Rough figures, taken from calculations and perturbed at random

At the approximate HSE06 level, the F-La pair (F_O–La_Hf) in m-hafnium oxide (remark: the host may rearrange around F_O–La_Hf(+2); the host may rearrange around La_Hf(+1)) shows an E_bind (isolated defects minus complex) for F_O• + La_Hf• → (F_O–La_Hf)•• of -0.08 eV. According to approximate r2SCAN, W migration by the interstitial mechanism in SiC (P63mc) (4H, charge 0) has a 2D migration barrier in the (0 0 1) plane of 2.97 eV.